Neural-network predictions (not simulated directly).

With ML-r2SCAN, we obtain for CaAg2Au4 in No. 20 a minimum plasma frequency of 4.6 eV.
With ML-r2SCAN, we obtain for Sr5Mg19Zr20Ge26 in No. 189 a minimum plasma frequency of 0.9 eV.
With ML-r2SCAN, we obtain for Ti5Nb10V3Ga9 in No. 193 a minimum plasma frequency of 1.7 eV.
With ML-r2SCAN, we obtain for In3Zn2Ga2 in No. 12 a minimum plasma frequency of 6.9 eV.
With ML-r2SCAN, we obtain for YNbCrTe2Se4 in C2 a minimum plasma frequency of 0.8 eV.
With ML-r2SCAN, we obtain for Y3NbAl8 in No. 160 a minimum plasma frequency of 2.0 eV.
With ML-r2SCAN, we obtain for CaNiON in No. 129 a minimum plasma frequency of 0.9 eV.
With ML-r2SCAN, we obtain for YPtAgAl5 in No. 44 a minimum plasma frequency of 4.2 eV.